1. Pm-3m CsPbCl3(100) on P6/mmm VB2(10-11): ML-r²SCAN+rVV10 (remark: this method failed a lab check) work of separation (WoS) 0.63 J/m^2
2. KBr(100) on a BaTe(100) substrate, coincidence cell 2: ML-r²SCAN+rVV10 (remark: this method failed a lab check) work of separation (WoS) 0.34 J/m^2
3. SrCN2(11-20) on a hexagonal MoTe2(0001) substrate: ML-r²SCAN+rVV10 (remark: this method failed a lab check) work of separation (WoS) 0.33 J/m^2
4. TaN(10-10) (P-6m2) on a SrWO4(101) substrate: ML-r²SCAN+rVV10 (remark: this method failed a lab check) work of separation (WoS) 0.47 J/m^2